| compound | symmetry | case | method | remark | result |
|---|---|---|---|---|---|
| copper tungsten sulfide (Cu2WS4) | I-42m | phosphorus substitutional on sulfur | ML-r2SCAN+rVV10 with HSE06 band edges | further charges may be stable | (0/−) level relative to the valence band maximum 1.20 eV |
| orthorhombic perovskite NaMgF3 (010)/zircon-type HfSiO4 (101) heterojunction | - | - | ML-r2SCAN+rVV10 with HSE06 band edges | - | barrier height for holes going from NaMgF3 to HfSiO4 -2.37 eV |
| RuReNSeF2 | P-1 | - | ML-r2SCAN+rVV10 | - | predicted band-gap energy 0.17 eV |
| Pb5O4 | P4/n | - | ML-r2SCAN+rVV10 | - | predicted band-gap energy 0.00 eV |
| SrCa2PN | P4/mmm | - | ML-DFT (r2SCAN) | - | valence-band hole effective mass 0.40 m_e |
| Zn3S2Se | Cc | selenium self-interstitial | ML-r2SCAN+rVV10 with HSE06 band edges | further charges may be stable | (0/−) level relative to the valence band maximum 2.45 eV |
| C5O5Se3Cl | P-1 | - | ML-r2SCAN+rVV10 | - | predicted band-gap energy 0.41 eV |
| SrMgPd | Pnma | - | ML-DFT (r2SCAN) | - | plasma frequency 3.95 eV |
| AuSe2Br | Cm | - | ML-r2SCAN+rVV10 | - | plasma frequency 0.47 eV |
| Li3U3I8Cl4 | P-42m | - | ML-DFT (r2SCAN) | without LO-TO splitting | highest-frequency Γ mode without LO–TO splitting 307 cm-1 |
| ErAsS4 | I41/acd | - | ML-DFT (r2SCAN) | - | high-frequency relative permittivity 6.16 |
| MgTi4N2S (0001) surface | P-6m2 | - | ML-DFT (r2SCAN) | - | E_vac − EF 4.61 eV |
| titanium (Ti) | Im-3m | single zinc impurity atom | ML-DFT (r2SCAN) | - | dissolution energy from the elemental solute -0.38 eV |
| P6/mmm SrAg5(0001) on R-3m GeSb2Te4(0001) | - | - | ML-r2SCAN+rVV10 with HSE06 band edges | this method failed a lab check | n-type Schottky barrier -0.15 eV |
| (La2O3)0.316(SiO2)0.632(TiO2)0.053 glass | - | - | an ML model of a learned potential | - | mass density (ρ) 4.51 g/cc |
| Ag3PtTe4 | Pmma | - | ML-DFT (r2SCAN) | - | predicted band-gap energy 0.00 eV |